crystal, space group, case, method, defect formation energy [eV]
MnGe2O4, No. 166, "neutral vacancy on the germanium sublattice, Ge-rich chemical potentials", ML-r2SCAN, 1.61
PrAsO, No. 129, "neutral vacancy on the arsenic sublattice, As-rich chemical potentials", ML-r2SCAN+rVV10, 0.63
Sr3AsP, No. 62, "neutral vacancy on the phosphorus sublattice, P-rich chemical potentials", ML-r2SCAN+rVV10, 3.82
TcBr3Cl, No. 9, "neutral vacancy on the bromine sublattice, Br-rich chemical potentials", ML-r2SCAN+rVV10, 1.82
Ca2BN, Cmcm, "neutral N vacancy, N-rich", ML-r2SCAN, 2.96
YFe2Ge2 (yttrium iron germanide), No. 139, "neutral vacancy on the iron sublattice, Fe-rich chemical potentials", ML-r2SCAN, 1.09
Cu2HgGeSe3S, Cm, "neutral Cu vacancy, Cu-rich", ML-r2SCAN, 0.32
RuBe3, I4mm, "neutral Be vacancy, Be-rich", ML-r2SCAN, 1.68
Ca6La3ScAlO21F3, No. 7, "neutral vacancy on the oxygen sublattice, O-rich chemical potentials", ML-r2SCAN, 0.38
Y4Ti2MnRu3O16, No. 129, "neutral vacancy on the oxygen sublattice, O-rich chemical potentials", ML-r2SCAN, 3.91
gadolinium scandate (GdScO3), No. 73, "neutral vacancy on the scandium sublattice, Sc-rich chemical potentials", ML-r2SCAN, 13.21
Ca2MgPt7P3 (calcium magnesium platinum phosphide), No. 140, "neutral vacancy on the phosphorus sublattice, P-rich chemical potentials", ML-r2SCAN, 2.22
IrCdSbTeS2, P21, "neutral Te vacancy, Te-rich", ML-r2SCAN+rVV10, 2.65
SrAlSi (strontium aluminum silicide), No. 187, "neutral vacancy on the silicon sublattice, Si-rich chemical potentials", ML-r2SCAN, 1.92
La6Sb6Pd2Pb6O33, No. 174, "neutral vacancy on the lead sublattice, Pb-rich chemical potentials", ML-r2SCAN, 3.75
Y2AuP2O, No. 12, "neutral vacancy on the gold sublattice, Au-rich chemical potentials", ML-r2SCAN, 0.62
V2RhC, P63/mmc, "neutral Rh vacancy, Rh-rich", ML-r2SCAN, 2.46
Ti4Ge3BiRu6, No. 221, "neutral vacancy on the titanium sublattice, Ti-rich chemical potentials", ML-r2SCAN, 0.71
Na3VPdO5 (sodium vanadium palladium oxide), No. 71, "neutral vacancy on the oxygen sublattice, O-rich chemical potentials", ML-r2SCAN, 3.16
Mg2B5, P6/m, "neutral B vacancy, B-rich", ML-r2SCAN, 2.18
Ho2ScRu2Si3 (holmium scandium ruthenium silicide), No. 63, "neutral vacancy on the ruthenium sublattice, Ru-rich chemical potentials", ML-r2SCAN, 2.25
Ho8Rh5C9N3, No. 44, "neutral vacancy on the holmium sublattice, Ho-rich chemical potentials", ML-r2SCAN, 4.82
Hg3IrC8F23, Imm2, "neutral F vacancy, F-rich", ML-r2SCAN, 3.42
yttrium phosphate (YPO4), No. 72, "neutral vacancy on the oxygen sublattice, O-rich chemical potentials", ML-r2SCAN, 4.98
Ca5Pt2O9 (calcium platinum oxide), No. 150, "neutral vacancy on the calcium sublattice, Ca-rich chemical potentials", ML-r2SCAN, 7.13
Nd3MnBe5, P-62m, "neutral Mn vacancy, Mn-rich", ML-r2SCAN, 1.03
La2FeSi4 (lanthanum iron silicide), No. 38, "neutral vacancy on the lanthanum sublattice, La-rich chemical potentials", ML-r2SCAN, 4.13
LiCaMg4Cr4Si5O20(PaO4), No. 5, "neutral vacancy on the oxygen sublattice, O-rich chemical potentials", ML-r2SCAN+U, 5.37
Ba11BiCu6W6O36, No. 1, "neutral vacancy on the oxygen sublattice, O-rich chemical potentials", ML-r2SCAN+U, 2.33
Sc4SiN3, No. 194, "neutral vacancy on the nitrogen sublattice, N-rich chemical potentials", ML-r2SCAN, 4.68
Ca2Co12N7 (calcium cobalt nitride), No. 174, "neutral vacancy on the nitrogen sublattice, N-rich chemical potentials", ML-r2SCAN, 0.55
BeMn3Al8O16 (beryllium manganese aluminum oxide), No. 186, "neutral vacancy on the oxygen sublattice, O-rich chemical potentials", ML-r2SCAN+U, 6.64